Approximate values from a learned model for materials that may not exist (not calculations).

[ML-r2SCAN+rVV10] PtO(SeO4) [P-1], (012) surface: ionization potential = 7.74 eV
[ML-r2SCAN+rVV10] PbCaF₄ [P4/mmm], (110)-oriented surface: ionization potential = 6.67 eV
[ML-r2SCAN+rVV10] PaLiK₂S₄ [P2/m], (001)-oriented surface: ionization potential = 3.09 eV
[ML-r2SCAN+D4] YBr₂ [P6₃/mmc], (0001)-oriented surface: ionization potential = 4.18 eV
[ML-DFT (r2SCAN)] MgCa₃Se₄ [R-3m], (01-18)-oriented surface: ionization potential = 5.04 eV
[ML-DFT (r2SCAN)] ZrLa₂Sr₅Te₆Se₃ [P3m1], (01-12)-oriented surface: ionization potential = 3.51 eV
[ML-DFT (r2SCAN)] NaHoSe₂O₈ [C2/m], (100)-oriented surface (remark: 4f levels left out): ionization potential = 8.25 eV
[ML-r2SCAN+D4] PoO2 [R-3m], (10-11) surface: ionization potential = 5.69 eV